Rough figures, taken from calculations and perturbed at random

We ran approximate HSE06 on a vacancy of O next to a vacancy of Zr in ZrSiO4 (I41/amd) (remark: the host may rearrange around v_O–v_Zr(+2); v_O–v_Zr(+2) may not be converged) and found that its ε(+2/0) − E_v is 1.05 eV. We ran approximate r2SCAN on vacancy-assisted diffusion of substitutional Pt on Ir sites in fcc iridium (Fm-3m) and found that its three-dimensional migration energy is 2.73 eV. When Cd on Ga's site next to a vacancy of P in zinc-blende GaP (F-43m) is calculated with approximate HSE06 (remark: v_P(-3) can rearrange into a lower defect; v_P can rearrange into a lower defect; a lower state of v_P(-3) may be missing), the E_bind for E_F at the CBM (energy cost of separating the pair) is 0.48 eV. We ran approximate HSE06 on an O-site vacancy adjacent to a Sr-for-Zr substitution in baddeleyite (zirconia) and found that its ε(−1/−2) − E_v is 4.76 eV. We ran approximate HSE06 on a C-for-N substitution adjacent to a C-for-N substitution in β-silicon nitride and found that its E_bind for (C_N–C_N)× formed from C_N× + C_N× (energy cost of separating the pair) is 2.51 eV. When a Ge-for-Al substitution adjacent to a Ge-for-Al substitution in wurtzite aluminum nitride (P63mc) is calculated with approximate HSE06 (remark: the host may rearrange around Ge_Al–Ge_Al(-2)), the E_bind for (Ge_Al–Ge_Al)′′ formed from Ge_Al′ + Ge_Al′ (energy cost of separating the pair) is 0.09 eV. When an O-site vacancy adjacent to a Zr-for-Sc substitution in C-type scandium oxide is calculated with approximate HSE06, the E_bind for (Zr_Sc–V_O)′ formed from Zr_Sc′ + V_O× (energy cost of separating the pair) is 0.52 eV. When Zr hopping between interstitial positions in fluorite-type calcium fluoride (Fm-3m) (q=+2, unpaired electrons: 2) is calculated with approximate r2SCAN (remark: r2SCAN's barrier changed by -0.58 eV from the smaller supercell to the larger, so it may not be converged in the cell's size; The lowest form's or the saddle's largest moves, in the smaller cell and then in HSE06, add up to over 0.8 Å, so HSE06's value is less sure), the three-dimensional migration energy is 3.11 eV. We ran approximate r2SCAN on vacancy-assisted diffusion of substitutional Al on Ag sites in fcc silver (Fm-3m) and found that its three-dimensional migration energy is 0.66 eV. When Zn migration by the vacancy mechanism in Ti (P63/mmc) (hcp, on Ti's site, paired with a vacancy of Ti) is calculated with approximate r2SCAN, the migration energy in the (0 0 1) plane is 0.79 eV. We ran approximate HSE06 on an interstitial H atom adjacent to an O-site vacancy in zircon-type hafnium silicate and found that its E_bind for (V_O–H_i)′′ formed from V_O′ + H_i′ (energy cost of separating the pair) is 0.61 eV. When K hopping between interstitial positions in diamond-cubic carbon (Fd-3m) (q=+1) is calculated with approximate r2SCAN, the three-dimensional migration energy is 2.73 eV. We ran approximate r2SCAN on Ca hopping between interstitial positions in zinc blende boron nitride (F-43m) (q=+2) (remark: In r2SCAN a form with the displaced host atom further from the guest, or the host further rearranged, lies up to 0.3 eV below the lowest compact form) and found that its three-dimensional migration energy is 1.72 eV. When an In-for-Sn substitution adjacent to an In-for-Sn substitution in rutile tin dioxide (P42/mnm) is calculated with approximate HSE06, the E_bind for E_F at the CBM (energy cost of separating the pair) is -0.44 eV. We ran approximate HSE06 on a Mg-for-Hf substitution adjacent to a C-for-O substitution in polar orthorhombic hafnium oxide (Pca21) (remark: C_O–Mg_Hf(-2) has rearranged away from the named sites; the host may rearrange around C_O–Mg_Hf(-2)) and found that its ε(−2/−4) − E_v is 4.12 eV. We ran approximate HSE06 on a Zr-for-Si substitution adjacent to an As-for-Si substitution in alpha-quartz silica (P3221) and found that its E_bind for E_F at midgap (energy cost of separating the pair) is -0.01 eV. When an interstitial F atom adjacent to a Ge-for-In substitution in bixbyite indium oxide (Ia-3) is calculated with approximate HSE06 (remark: Ge_In–F_i can rearrange into a lower defect; F_i can rearrange into a lower defect), the E_bind for (Ge_In–F_i)× formed from Ge_In• + F_i′ (energy cost of separating the pair) is 0.71 eV. We ran approximate HSE06 on an interstitial vanadium atom in diamond cubic silicon and found that its ε(+2/+1) − E_v is 0.91 eV. When an O-site vacancy adjacent to a Si-for-La substitution in hexagonal lanthanum oxide (P-3m1) is calculated with approximate HSE06, the E_bind for (Si_La–V_O)••• formed from Si_La• + V_O•• (energy cost of separating the pair) is 0.39 eV. When an O-for-S substitution adjacent to a Cl-for-S substitution in 2H-tungsten disulfide is calculated with approximate HSE06, the E_bind for (Cl_S–O_S)• formed from Cl_S• + O_S× (energy cost of separating the pair) is -0.05 eV. We ran approximate HSE06 on C on Ga's site next to a vacancy of Ga in wurtzite GaN (P63mc) and found that its E_bind for (C_Ga–V_Ga)• formed from C_Ga• + V_Ga× (energy cost of separating the pair) is 1.35 eV. When a F-for-O substitution adjacent to a Ca-for-Y substitution in C-type yttrium oxide is calculated with approximate HSE06 (remark: a level of Ca_Y–F_O(-1) may be missing), the E_c − ε(−1/−2) is -0.12 eV. We ran approximate r2SCAN on Br migration by the interstitial mechanism in GeO2 (P42/mnm) (rutile, charge -1) and found that its three-dimensional migration energy is 0.76 eV. When a Ga-for-Si substitution adjacent to a C antisite on the Si site in 4H-silicon carbide (P63mc) is calculated with approximate HSE06, the E_bind for E_F at the CBM (energy cost of separating the pair) is -0.08 eV.